Estimates, from a fitted model

Each compound, then its ML-estimated elastic stiffness c_12 [GPa]
Mg0.99Mn0.01O2H2 = 42.6
Cd0.29Ag0.71 = 75
K0.6I0.4 = 6.2
CsCaI3 = 7.7
NiBi2O4 = 53
SnZn2 = 41.9
GdNi1.33Fe1.67 = 81
Nb3.7Ge0.3 = 137
Ge0.72Sn0.28 = 34.7
Fe0.8Cr0.2O [R-3m, rhombohedral] = 127
Co0.56Sn0.44O2 = 84
Tm0.2Yb0.8VO4 = 43.0
Ba3Si = 8.8
Mo1.6W0.4 = 170
Nb9Br24Cl = 16.1
Mo3Sn1.44Te5.56 = 27.8
Ga3Mo5 = 142
TaNi = 175
Ce0.16La1.84C2.566 [I-43d, cubic] = 55
Li6CrNi3SbO10 = 84
Lu0.9Er0.1 = 31.6
TaN0.686C0.294 = 206
La4Dy2Te6S3 = 38.4
Y2Cu2O7 = 99